Estimated by a model fitted to DFT

We ran surrogate HSE06 on one As atom in place of a host N atom in the first coordination shell of one P atom in place of a host Ga atom in wurtzite GaN and found that its binding energy of the +2 complex is 0.47 eV.
When the Al-on-C substitution and the Al_Si substitutional defect on neighbouring sites in 4H-SiC is calculated with surrogate HSE06, the stabilization energy of the pair in Al_C(0) + Al_Si(-1) → Al_C–Al_Si(-1) is 0.22 eV.
We ran estimated HSE06 on a nearest-neighbor pair of a fluorine interstitial and magnesium in place of one aluminum atom in θ-Al2O3 (space group C2/m) and found that its association energy for Mg_Al(0) + F_i(+1) → Mg_Al–F_i(+1) is 0.76 eV.
We ran ML-estimated HSE06 on the N_O-F_i complex in HfO2 (space group Pca21) and found that its binding energy (positive if they attract) (N_O(+3) + F_i(0) → N_O–F_i(+3)) is 1.86 eV.